Surrogate-model predictions

[estimated r2SCAN+rVV10] CsCl-type PrMg(111) covered by cubic LaPb3(110): work of separation = 1.88 J/m²
[estimated r2SCAN+rVV10] F-43m TaRuSb(110) on F-43m AlSb(110): work of separation = 2.31 J/m²
[estimated r2SCAN+rVV10] orthorhombic La3TaO7(100) covered by cubic NaCl(100): work of separation = 0.66 J/m²
[estimated r2SCAN+rVV10] RuO2(101) (rutile type)–Pd(111) interface (remark: this method has passed no lab check, and failed one on pairs that react): work of separation = 2.07 J/m²
[estimated r2SCAN+rVV10] I41md NbP(001) on P42/mnm MnF2(110) (remark: this method failed a lab check: work of separation): work of separation = 2.04 J/m²
[estimated r2SCAN+rVV10] hexagonal NdGa2(0001) covered by cubic TiN(100): work of separation = 1.69 J/m²
[estimated r2SCAN+rVV10] Pm-3m YB6(111) on Pnma SrIn2O4(100) (remark: this method failed a lab check: work of separation): work of separation = 1.97 J/m²
[estimated r2SCAN+rVV10] hexagonal Ru(10-10) covered by hexagonal Cr2AlC(0001): work of separation = 5.85 J/m²